Values estimated by a neural network.

compound; theory; remark; electron Schottky barrier [eV]
Pm-3m NiAl(110) on Fm-3m Li3Sb(110), fit 3; ML-r2SCAN+rVV10 with HSE06 band edges; this method failed a lab check; 0.37
Pnma Cr3C2(001) on Fm-3m Rb2O(110), fit 3; ML-r2SCAN+rVV10 with HSE06 band edges; this method failed a lab check; 0.40
hexagonal MoTe2(0001) contacted by L12 VIr3(111); ML-r2SCAN+rVV10 with HSE06 band edges; this method failed a lab check; 0.37
P4/mmm TaRu(110) on Cmcm AgCuS(010); ML-r2SCAN+rVV10 with HSE06 band edges; this method failed a lab check; 0.48
tetragonal AlInP2(100) [zincblende (110)] contacted by hexagonal MoC(10-10); ML-r2SCAN+rVV10 with HSE06 band edges; this method failed a lab check; 0.62
tetragonal InGaAs2(100) [zincblende (110)] contacted by hexagonal AuSn(0001), lattice match 3; ML-r2SCAN+rVV10 with HSE06 band edges; this method failed a lab check; 0.21
cubic Si(100) contacted by tetragonal TiAl(110); ML-r2SCAN+rVV10 with HSE06 band edges; this method failed a lab check; 0.48
tetragonal CaHCl(001) contacted by fcc Au(100); ML-r2SCAN+rVV10 with HSE06 band edges; this method failed a lab check; 2.38
rhombohedral LaAlO3(10-14) contacted by Pu2C3-type Y2C3(110); ML-r2SCAN+rVV10 with HSE06 band edges; this method failed a lab check; 0.98
rhombohedral KYS2(0001) contacted by cubic NiAl(110), lattice match 2; ML-r2SCAN+rVV10 with HSE06 band edges; this method failed a lab check; 2.98
tetragonal CdSiAs2(110) contacted by cubic Nb3Pt(111); ML-r2SCAN+rVV10 with HSE06 band edges; this method failed a lab check; 0.73
palmierite-type Ba3P2O8(0001) contacted by monoclinic MoO2(10-1); ML-r2SCAN+rVV10 with HSE06 band edges; this method failed a lab check; 5.58